# Output of a DFT surrogate for real and hypothetical materials

Ti2InC (R-3m) was studied in ML-r²SCAN, where its transverse sound velocity equals 3.9 km s⁻¹. Ga3Al5O12 (C2/m) was studied in ML-r²SCAN+U, where its transverse sound velocity equals 4.7 km s⁻¹. Ba4AsPO (Cmcm, orthorhombic) was studied in ML-r²SCAN+rVV10, where its transverse sound velocity equals 2.2 km s⁻¹. Ca2SrIn2Bi4 (C2/m, monoclinic) was studied in ML-r²SCAN+rVV10, where its transverse sound velocity equals 1.4 km s⁻¹. ZrVGa2Ni4Ge (P2/m, monoclinic) was studied in ML-r²SCAN, where its transverse sound velocity equals 2.9 km s⁻¹. Mn7V3CrCo2O21 (P1, triclinic) was studied in ML-r²SCAN+U, where its transverse sound velocity equals 3.5 km s⁻¹. Within ML-r²SCAN+U, CaCuNiF6 (C2/c) is found to have a transverse sound velocity of 2.8 km s⁻¹. Within ML-r²SCAN, ScHf2Zn3 (P4/mmm) is found to have a transverse sound velocity of 2.3 km s⁻¹. Hf4RhAu (P4/mmm) was studied in ML-r²SCAN, where its transverse sound velocity equals 2.0 km s⁻¹. GeZrSn4 (I4/mcm, tetragonal) was studied in ML-r²SCAN, where its transverse sound velocity equals 2.2 km s⁻¹. Within ML-r²SCAN, HfTi4S8 (R-3m, rhombohedral) is found to have a transverse sound velocity of 3.6 km s⁻¹. Within ML-r²SCAN+rVV10, C15H6CuN7O (Pmn2_1, orthorhombic) is found to have a transverse sound velocity of 2.1 km s⁻¹. Zr3Mn2N (R-3m) was studied in ML-r²SCAN, where its transverse sound velocity equals 3.5 km s⁻¹. Within ML-r²SCAN, AlNi12Sn17Ir7Pd7 (R-3m, rhombohedral) is found to have a transverse sound velocity of 2.2 km s⁻¹. Within ML-r²SCAN, Pd3Bi2S2 (I213) is found to have a transverse sound velocity of 1.3 km s⁻¹. Mg(BC4N4)2·6H2O (P-1, triclinic) was studied in ML-r²SCAN+rVV10, where its transverse sound velocity equals 2.5 km s⁻¹. Within ML-r²SCAN, Mg3AuN3 (P6_3/m, hexagonal) is found to have a transverse sound velocity of 3.0 km s⁻¹. Within ML-r²SCAN, CaLa2Y6Mg3Au12 (P4/mmm, tetragonal) is found to have a transverse sound velocity of 1.6 km s⁻¹. Within ML-r²SCAN, sodium zinc orthophosphate (P2_1/c, monoclinic) is found to have a transverse sound velocity of 2.6 km s⁻¹. Within ML-r²SCAN, YTa2 (Fd-3m, cubic) is found to have a transverse sound velocity of 1.6 km s⁻¹. Within ML-r²SCAN, LaZnGe2 (Cmcm, orthorhombic) is found to have a transverse sound velocity of 2.3 km s⁻¹. Zr3NiMn8 (P1, triclinic) was studied in ML-r²SCAN, where its transverse sound velocity equals 3.2 km s⁻¹. Within ML-r²SCAN, Rh3Zn4 (Ia-3d, cubic) is found to have a transverse sound velocity of 2.7 km s⁻¹. RbCuZrSe3 (Cmcm) was studied in ML-r²SCAN, where its transverse sound velocity equals 2.2 km s⁻¹.